These calculated values have been blurred a little, so none is exact

$\mathrm{V_{Hf}}$–$\mathrm{H_{i}}$ in monoclinic HfO$_{2}$ in P2$_{1}$/c was studied in approximate HSE06 (remark: the host may rearrange around v_Hf–H_i(-5); v_Hf–H_i(-5) may not be converged; v_Hf(-4) may not be converged), where its pair binding energy for $\mathrm{V_{Hf}}$ (q = -4) + $\mathrm{H_{i}}$ (q = -1) ⇌ ($\mathrm{V_{Hf}}$-$\mathrm{H_{i}}$) (q = -5) (energy released on pairing) equals 0.13 eV.